Estimates for ideal, clean interfaces

film of P2/c gadolinium tantalate (010) on Pnma yttrium fluoride (101) | estimated r2SCAN+rVV10 | separation work 0.89 J/m2